Crystal, Space group, Case, Functional, Enthalpy of solution from the pure element [eV]
ruthenium, "P63/mmc, no. 194", isolated Co solute atom, ML-r²SCAN, 0.57
Ir, Fm-3m, dilute Fe solute, ML-r²SCAN, -0.38
lanthanum, "P63/mmc, no. 194", isolated Al solute atom, ML-r²SCAN, -0.65
bismuth, "R-3m, no. 166", isolated Cu solute atom, ML-r2SCAN+rVV10, 1.65
Ni, Fm-3m, dilute Mg solute, ML-r²SCAN, -0.01
iron, "P6/mmm, no. 191", isolated Al solute atom, ML-r²SCAN, -0.63
Au, P6/mmm, dilute Ge solute, ML-r²SCAN, 0.62
Hf, Im-3m, dilute S solute, ML-r²SCAN, -0.65